Estimates only: a machine-learned model predicted what each named method would give, and no value below is a calculation or measurement. Some random noise has been added.

If you need the dopant segregation energy (best interface site relative to the semiconductor interior, negative if the interface is preferred) for ytterbium on silicon(100) with a single S atom replacing Si at the interface (remark: an idealized interface), surrogate DFT-r2SCAN gives -3.11 eV.
For the binding energy Eb for neutral defects (energy cost of separating the pair) of the complex formed by a N interstitial and a substitutional Re atom (N_i–Re_Si) in Si, surrogate DFT-HSE06 yields 1.34 eV.
For the binding energy E_b (neutral defects, positive if bound) for Sn at the In position adjacent to a vanadium interstitial in bixbyite diindium trioxide, the surrogate DFT-HSE06 value is -0.3 eV.
Surrogate DFT-HSE06 predicts the binding energy (positive if they attract) (between neutral defects) for Zr on Si's site next to interstitial B in diamond cubic Si (Fd-3m) to be 3.9 eV.
This section concerns Al in an interstitial position neighboring vanadium in an interstitial position in BN (F-43m), whose binding energy (positive if they attract) (between neutral defects) in surrogate DFT-HSE06 is 2.72 eV.
System: an interstitial Sc atom at the boundary between germanium(100) and a film of trinickel silicide (Cu3Au type) (remark: an idealized interface); functional: surrogate DFT-r2SCAN; interfacial segregation energy: -2.7 eV.
